Wherever a method is named below, the value is a machine-learned estimate of what it would give, not a calculation or measurement. Some random noise has been added.

In the surrogate HSE06 description of the In–Pd complex (In_{Si}–Pd_{i}) in diamond cubic Si (No. 227), the pairing energy (neutral pair from neutral constituents, isolated defects minus complex) is 1.8 eV.
Entry for Pd on Ge's site next to interstitial Ru in diamond-cubic Ge (Fd-3m): surrogate HSE06 binding energy for neutral defects (energy cost of separating the pair) = 1.63 eV.
In the surrogate r2SCAN description of carbon on the Si sublattice at the interface between NbAl3 (D022) and Si (111) (remark: an idealized interface), the interfacial dopant segregation energy is -0.9 eV.
Question: For a Ga monovacancy neighboring Br replacing P (V_Ga–Br_P) in GaP (gallium phosphide), what is the binding energy for neutral defects (energy released on pairing) in surrogate HSE06? Answer: 3.8 eV.
Within the surrogate HSE06 approximation, the complex binding energy for neutral pair from neutral constituents (energy cost of separating the pair) for Sb on C's site next to interstitial Zn in C (Fd-3m) takes the value about 0.74 eV.
The segregation energy (energy change on moving the dopant from inside the semiconductor to its most stable interface site) for one tellurium atom in place of a host Si atom in the interfacial region of SrGe/Si (110) (remark: an idealized interface), according to surrogate r2SCAN, is -3.1 eV.
The surrogate HSE06 value of the binding energy (positive if they attract) (between neutral defects) for the manganese–copper complex (Mn$_\text{i}$–Cu$_\text{C}$) in diamond (carbon) is about 5.64 eV.
Checked the surrogate r2SCAN+rVV10 relaxed work of separation (cost per unit area of detaching the film, with the impurity on the more favourable face) for an overlayer of Ir (111) on ZnO (10-10) with 11.9 chromium atoms per square nanometre at the buried interface (remark: this method failed a lab check: a work of adhesion's change between two substrates) and got 2.9 J m-2.
The neutral-interstitial binding energy obtained with surrogate HSE06 for diamond cubic Si (Fd-3m) containing the zinc interstitial attached to a complex of one vacancy and three N on adjoining lattice sites is about 2.8 eV.
For reference, the surrogate r2SCAN relaxed adhesion energy (work per area to split the interface, minimized over which surface keeps the impurity) for a layer of CuZn (110) on a substrate of Sr2TiO4 (001) with 11.1 oxygen atoms per square nanometre sandwiched between them (remark: not checked against measurements) is 0.79 J m-2.
Surrogate r2SCAN+rVV10 puts the relaxed interfacial work of separation for ThO2 (111) coated with Rh (001), with an amount of manganese equivalent to 1/2 ML at the boundary (remark: this method failed a lab check: a work of adhesion's change between two substrates) at 1.7 J m-2.
The table lists the surrogate HSE06 binding energy of the added interstitial for the F_i defect trapped by a vacant site bordered by two As in substitutional positions in diamond-cubic Ge (remark: all defects neutral) as 2.03 eV.
With the surrogate HSE06 functional, the vacancy-dopant cluster binding energy (amount by which the neutral cluster lies below all its isolated neutral parts) for a dopant-vacancy complex of composition AlGa2V in germanium works out to 1.62 eV.
Using surrogate HSE06, we find that the pairwise binding energy for substitutional vanadium on the W site adjacent to an extra aluminum atom on the monolayer in monolayer WSe2 (remark: all defects neutral) is 2.03 eV.
For reference, the surrogate HSE06 binding energy (positive = bound) for neutral defects for La on Ti's site next to P on O's site in rutile TiO2 (P42/mnm) is about 2.1 eV.
If you need the E_bind for neutral pair from neutral constituents (positive if bound) for a substitutional Zr impurity paired with a Hf interstitial defect (Zr_Si–Hf_i) in elemental silicon-I, surrogate HSE06 gives 1.23 eV.
